Output of a DFT surrogate for known or invented materials.

the strontium stannate/silver tantalate heterojunction on Ba0.5Sr0.5TiO3(001) was studied in an ML model of a dielectric-dependent hybrid with spin–orbit coupling (remark: this method failed a lab check), where its CBO (second layer − the first layer) equals -0.1 eV. the β-AlGaO3/β-Ga1.25Al0.75O3 heterojunction on β-Al0.25In0.25Ga1.5O3(010) was studied in an ML model of a dielectric-dependent hybrid with spin–orbit coupling (remark: this method failed a lab check), where its CBO (second layer − the first layer) equals -0.3 eV. Within an ML model of a dielectric-dependent hybrid with spin–orbit coupling, PbHf0.5Ge0.5O3/PbHf0.25Ti0.75O3 on LaGa0.25In0.75O3(001) (remark: this method failed a lab check) is found to have a CBO (second layer − the first layer) of -0.6 eV. Within an ML model of a dielectric-dependent hybrid with spin–orbit coupling, the PbGe0.75Ti0.25O3/sodium antimonate heterojunction on La0.5Bi0.5AlO3(001) (remark: this method failed a lab check) is found to have a CBO (second layer − the first layer) of -0.8 eV.